These calculated values have been blurred a little, so none is exact

| formula | symmetry | system | theory | remark | result |
|---|---|---|---|---|---|
| polar orthorhombic HfO2 | - | V_O vacancy beside La in place of one Hf atom | approximate HSE06 | - | E(0/-1) − E_VBM 4.47 eV |
| bixbyite Sc2O3 | - | complex of fluorine in place of one oxygen atom and a silicon atom occupying a scandium site | approximate HSE06 | - | binding energy (positive if they attract) (Fermi level at mid-gap) -0.09 eV |
| hexagonal GaN | - | C on N's site next to Sc on Ga's site | approximate HSE06 | - | binding energy when E_F lies at the conduction band's bottom -0.25 eV |
| HfZrO4 | Pc | complex of a single Sr atom replacing Hf and one Sc atom in place of a host Hf atom at nearest-neighbour separation, an ordered alloy | approximate HSE06 | the host may rearrange around Sc_Hf–Sr_Hf(+1) | location of ε(+1/0) above the valence band edge 0.46 eV |